Estimates, from a fitted model

# ML-estimated elastic constant C12 [GPa]; ML-estimated volume per atom [Å³]; ML-estimated room-temperature thermal conductivity [W/(m K)]; ML-estimated formation enthalpy [eV/at.]
Mn1.62Sr0.38CuO4, 115, 10.09, 3.32, -1.8
Ag0.65Bi0.4455Sb0.0045I2 [R-3m], 14.4, 37.2, 0.270, -0.37
Mo4.26Re0.74Si3, 177, 14.07, 12.6, -0.38
Mg0.96Mn0.04O2H2, 43.9, 8.18, 12.9, -1.9
Mo3Sb4.94Te2.06, 71, 22.6, 4.23, -0.19
RbCo3F10 [P63mc], 30.7, 13.60, 2.23, -2.3
Ni2YSb0.95Nb0.05O6, 133, 11.31, 4.90, -2.1
Be0.5Zn0.5O, 135, 9.20, 19.8, -2.4